| formula | space group | system | functional | result |
|---|---|---|---|---|
| Pb3PBi2 | P-3m1 | - | ML-r2SCAN+rVV10 | estimated Eg 0.00 eV |
| Se2RuP | C2/m | (110) surface | ML-RPBE | energy of hydrogen adsorption with the revised Perdew–Burke–Ernzerhof (RPBE) functional -0.10 eV |